Estimates, from a fitted model

# ML-estimated formation energy [eV/atom]; ML-estimated bulk modulus [gigapascals]; ML-estimated Young's modulus E [GPa]; ML-estimated melting temperature [kelvins]; ML-estimated highest zone-center phonon frequency [cm⁻¹]
cobalt trichloride: -0.87, 23, 35.1, 515, 382
CrTi: -0.04, 140, 126, 1886, 255
Al$_{3}$Te$_{5}$: -0.67, 26, 37.3, 1191, 375
CuSb2S6: -0.21, 34, 47.7, 769, 411
Si3Mg9N10: -1.19, 140, 208, 1912, 933
BiSBr0.58Cl0.42: -0.64, 29, 35.5, 795, 308
BaInF5: -3.38, 48, 66, 1139, 545
La3InPtS7: -1.77, 63, 74, 1613, 383